Estimated by a model fitted to DFT

When a selenium–yttrium defect pair (Se_O–Y_Hf) in polar orthorhombic HfO2 [Pca2_1] is calculated with ML-predicted HSE06 (remark: shallow levels aren't counted), the (-1/-2) double acceptor level below the conduction band is 0.2 eV.